Machine-learning estimates for real and hypothetical materials (not simulated directly)

According to ML-DFT-r2SCAN, PaTe$_3$ (P2$_1$/m) (remark: without LO-TO splitting) has an ω$_{max}$(Γ) of 166 cm^-1. According to ML-r2SCAN+rVV10, Ba$_2$SnTe$_2$Se$_2$ (P2$_1$/m) (remark: without LO-TO splitting) has an ω$_{max}$(Γ) of 242 cm^-1.